Surrogate-model predictions

Task: estimate the surrogate r²SCAN+rVV10 result for W(110) in contact with Ti-terminated Mn5Si3-structured Ti₅Si₃(101̄1) (remark: this method has passed no lab check, and failed one on pairs that react).
Answer: work of separation 4.18 J/m²

Q: What does surrogate r²SCAN+rVV10 give for a film of LuPd(100) [Pm3̄m] on MgO(100) [Fm3̄m] (remark: this method failed a lab check: work of separation)?
A: The work of separation is 0.89 J/m².

Q: What does surrogate r²SCAN+rVV10 give for a film of PdCoO₂(011̄2) [R3̄m] on BeTe(110) [F4̄3m] (remark: this method failed a lab check: work of separation)?
A: The work of separation is 0.98 J/m².

Q: What does surrogate r²SCAN+rVV10 give for a film of LaRh(010) [Cmcm] on GaN(100) [F4̄3m] (remark: this method failed a lab check: work of separation)?
A: The work of separation is 3.29 J/m².

Task: estimate the surrogate r²SCAN+rVV10 result for a film of TiTe₂(0001) [P3̄m1] on ScN(100) [Fm3̄m] (remark: this method failed a lab check: work of separation).
Answer: work of separation 0.65 J/m²

Q: What does surrogate r²SCAN+rVV10 give for a film of Cu(111) [Fm3̄m] on CaPtF₆(112̄0) [R3̄] (remark: this method failed a lab check: work of separation)?
A: The work of separation is 0.99 J/m².

Task: estimate the surrogate r²SCAN+rVV10 result for a film of Ni₃Sn₄(001) [C2/m] on SrS₂(001) [I4/mcm] (remark: this method failed a lab check: work of separation).
Answer: work of separation 1.57 J/m²

Task: estimate the surrogate r²SCAN+rVV10 result for a film of CuS₂(100) [Pa3̄] on MgO(100) [Fm3̄m] (remark: this method failed a lab check: work of separation).
Answer: work of separation 0.54 J/m²

Q: What does surrogate r²SCAN+rVV10 give for P42/nmc HfO2(100) on Pm-3m ScF3(110)?
A: The work of separation is 1.47 J/m².

Q: What does surrogate r²SCAN+rVV10 give for Pm-3m ScRh3(111) on P213 PtAl(110)?
A: The work of separation is 3.64 J/m².

Q: What does surrogate r²SCAN+rVV10 give for a film of LaZn₅(101̄0) [P6/mmm] on Cu₃NbSe₄(110) [P4̄3m] (remark: this method failed a lab check: work of separation)?
A: The work of separation is 1.66 J/m².

Task: estimate the surrogate r²SCAN+rVV10 result for Fd-3m ZrMo2(100) on Pnma ZrPtGe(100).
Answer: work of separation 4.05 J/m²

Task: estimate the surrogate r²SCAN+rVV10 result for a film of NiSb₂(010) [Pnnm] on LaN(100) [Fm3̄m] (remark: this method failed a lab check: work of separation).
Answer: work of separation 1.11 J/m²

Task: estimate the surrogate r²SCAN+rVV10 result for F-43m ZnSe(111)A on Pnma SnSe(100).
Answer: work of separation 0.37 J/m²

Task: estimate the surrogate r²SCAN+rVV10 result for a film of CoF₂(100) [P4₂/mnm] on Tm₂O₂S(0001) [P3̄m1].
Answer: work of separation 1.01 J/m²

Q: What does surrogate r²SCAN+rVV10 give for P-31c Ti6O(0001) on Pnma PdSi(101)?
A: The work of separation is 3.96 J/m².